Task: estimate the ML-r²SCAN result for MnFe4Ni15 (P4/mmm).
Answer: plasma frequency 5.76 eV

Task: estimate the ML-r2SCAN+rVV10, from the Fermi surface result for AuPtLa (Pmma).
Answer: mean plasma frequency 3.54 eV

Task: estimate the ML-r2SCAN+rVV10 result for Zn3Ba5O (P4/nmm).
Answer: plasma frequency 2.27 eV

Q: What does ML-r²SCAN give for CeOAg3 (I-4m2)?
A: The plasma frequency is 2.98 eV.

Task: estimate the ML-r²SCAN result for Ir13Ga19Sm4La4 (P-6m2).
Answer: plasma frequency 2.78 eV

Task: estimate the ML-r²SCAN result for V2N (Pnma).
Answer: plasma frequency 3.87 eV

Task: estimate the ML-r²SCAN result for FeCoYGe2 (I-4m2).
Answer: plasma frequency 3.00 eV

Task: estimate the ML-r2SCAN, from the Fermi surface result for ZnPt5Ge (P4/mmm).
Answer: mean plasma frequency 5.46 eV

Task: estimate the ML-r²SCAN result for ScC5Pt6 (Cmmm).
Answer: plasma frequency 4.49 eV

Q: What does ML-r²SCAN give for Ni2GaGe (P4/mmm)?
A: The plasma frequency is 6.42 eV.

Task: estimate the ML-r²SCAN result for Cd4Hf3La2 (P21/c).
Answer: plasma frequency 1.82 eV

Q: What does ML-r²SCAN give for Mg2N3Au3 (Fmmm)?
A: The plasma frequency is 2.80 eV.

Task: estimate the ML-r²SCAN result for CoFeGaMn3Zr2Ca2 (C2/m).
Answer: plasma frequency 1.74 eV

Task: estimate the ML-r²SCAN result for Ir2WNb (P4/mmm).
Answer: plasma frequency 7.75 eV

Q: What does ML-r²SCAN give for Ag3Ba3P8 (Immm)?
A: The plasma frequency is 2.51 eV.

Task: estimate the ML-r2SCAN, from the Fermi surface result for WTaZr (Imma).
Answer: mean plasma frequency 4.36 eV